gallium sulfide Ga2S3 [Imm2], P_{S} center, at the chemical potential limit most favorable to the defect
functional: ML-r2SCAN with HSE06 band edges
remark: further charges may be stable
formation energy with the Fermi level at midgap: 0.65 eV